Estimates for ideal, clean interfaces

Task: estimate the estimated r2SCAN+rVV10 result for the Y(0001)–TiO2(110) (rutile type) interface (remark: this method failed a lab check: a work of adhesion's change between two substrates).
Answer: ideal work of separation (W_sep) 3.7 J/m^2

Q: What does estimated r2SCAN+rVV10 give for RbBr(100) covered by Rb2CaH4(001)?
A: The separation work is 0.2 J/m^2.

Task: estimate the estimated r2SCAN+rVV10 result for Ni3Ge(110) covered by Y2C3(110).
Answer: separation work 3.5 J/m^2

Q: What does estimated r2SCAN+rVV10 give for ScNbO4(110) covered by TmTl(100) (remark: this method failed a lab check: work of separation)?
A: The separation work is 2.3 J/m^2.

Task: estimate the estimated r2SCAN+rVV10 result for Ta(100) covered by LaSn3(110).
Answer: separation work 3.2 J/m^2

Q: What does estimated r2SCAN+rVV10 give for Ti3Al(10-10) covered by Hf(0001)?
A: The separation work is 4.1 J/m^2.

Task: estimate the estimated r2SCAN+rVV10 result for AlTi4N3(0001) covered by CuSe2(010).
Answer: separation work 3.9 J/m^2

Q: What does estimated r2SCAN+rVV10 give for SnO2(110) covered by Tc(0001) (remark: this method failed a lab check: work of separation)?
A: The separation work is 2.1 J/m^2.

Task: estimate the estimated r2SCAN+rVV10 result for the K(110)–andalusite-type Al2SiO5(001) interface (remark: this method failed a lab check: a work of adhesion's change between two substrates).
Answer: ideal work of separation (W_sep) 0.7 J/m^2

Q: What does estimated r2SCAN+rVV10 give for NaInSe2(10-14) covered by Rb2Se(110)?
A: The separation work is 0.4 J/m^2.

Q: What does estimated r2SCAN+rVV10 give for I41/amd Sn(100) on P6/mmm HfB2(0001)?
A: The separation work is 3.2 J/m^2.

Task: estimate the estimated r2SCAN+rVV10 result for Pm-3m Ca3SnO(110) on Pm-3m BaSnO3(110).
Answer: separation work 1.5 J/m^2

Task: estimate the estimated r2SCAN+rVV10 result for SrTiO3(110) covered by PrScO3(100).
Answer: separation work 2.8 J/m^2

Task: estimate the estimated r2SCAN+rVV10 result for PrPt2(110) covered by ScRh3(110).
Answer: separation work 4.3 J/m^2

Q: What does estimated r2SCAN+rVV10 give for Mg(0001) on Y2SiO5(001) (X2 oxyorthosilicate structure) (remark: this method failed a lab check: a work of adhesion's change between two substrates)?
A: The ideal work of separation (W_sep) is 0.8 J/m^2.

Task: estimate the estimated r2SCAN+rVV10 result for Sr2B2O5(001) covered by TiH2(112) (remark: this method failed a lab check: work of separation).
Answer: separation work 1.3 J/m^2

Q: What does estimated r2SCAN+rVV10 give for B6P(10-11) covered by cubic CdS(110)?
A: The separation work is 1.8 J/m^2.

Q: What does estimated r2SCAN+rVV10 give for the Ca(111)–δ-MoN-type MoN(10−10) interface (remark: this method has passed no lab check, and failed one on pairs that react)?
A: The ideal work of separation (W_sep) is 2.3 J/m^2.

Task: estimate the estimated r2SCAN+rVV10 result for MgSb2O6(100) covered by TbAs(100) (remark: this method failed a lab check: work of separation).
Answer: separation work 1.6 J/m^2

Q: What does estimated r2SCAN+rVV10 give for the Y(0001)–Si3N4(0001) (β-silicon nitride type) interface (remark: this method failed its lab check)?
A: The ideal work of separation (W_sep) is 3.1 J/m^2.

Task: estimate the estimated r2SCAN+rVV10 result for P6/mmm HfB2(0001) on Pnma BaCO3(001) (remark: this method failed a lab check: work of separation).
Answer: separation work 0.9 J/m^2

Task: estimate the estimated r2SCAN+rVV10 result for Pm-3m TaIr3(100) on Fm-3m Ir(110).
Answer: separation work 6.1 J/m^2

Q: What does estimated r2SCAN+rVV10 give for Fddd Sc2Se3(001) on Cmc21 ZrGeTe4(010)?
A: The separation work is 0.3 J/m^2.

Q: What does estimated r2SCAN+rVV10 give for YSe(100) covered by FeAl3Si2(001)?
A: The separation work is 1.8 J/m^2.